Tm2CdPb3 in #65 by ML-r²SCAN → bulk modulus B_0 60 GPa
cubic Ge(111)/tetragonal AgAlSe2(110) heterojunction by ML-r²SCAN+rVV10 with HSE06 band edges → valence band lineup (Ge measured from AgAlSe2) 1.51 eV
TaNdO4 in #2 by ML-HSEsol → optical dielectric constant 4.23
a-S47Te35Ge18 by ML-r²SCAN with HSE06's shift (remark: a learned potential made the glass; this method failed a lab check) → predicted E_g (Tauc) 1.04 eV
Sc2Ta3Nb9C9 in #160 by ML-r²SCAN, quasi-harmonic to first order → α_V/3 at 300 K (r2SCAN) 5.0 10⁻⁶/K
TiSe/3C-SiC(100) by ML-r²SCAN with HSE06 band edges (remark: this method failed a lab check) → n-type Schottky barrier 0.24 eV
YHf3N5 in Cmcm by ML-HSE06 → predicted energy band gap 0.93 eV
Ca3SeO6 in R-3, (11-20) surface by ML-r²SCAN → ionization potential 4.70 eV
Y2V3Cr3Rh30W2 in R3m by ML-r²SCAN → predicted energy band gap 0.00 eV
silver bismuth telluride in #166 by ML-HSE06 → optical dielectric constant 25.7
magnesium telluride in #186, neutral Mg monovacancy (VMg), Mg-rich limit by ML-r²SCAN+rVV10 → E_f 4.60 eV
Nb5N2 in #166, (10-17) surface by ML-r²SCAN → electron work function 3.74 eV
Al7Cu12Te7As2 in #129 by ML-r²SCAN → electrical resistivity at 300 K 32.5 uOhm cm
HfRuCo2Ga2 in #156 by ML-r²SCAN → bulk modulus B_0 177 GPa
tetragonal CaMoO4(001)/tetragonal BaTiO3(100) heterojunction by ML-r²SCAN+rVV10 with HSE06 band edges → valence band lineup (CaMoO4 measured from BaTiO3) -1.61 eV
amorphous SiO2/HfO2 with an oxide layer of 75% Tl and 25% Y by ML-r²SCAN (remark: a learned potential made the glass; this method failed a lab check; the HfO2 is largely crystalline) → ΔV_th -1.024 V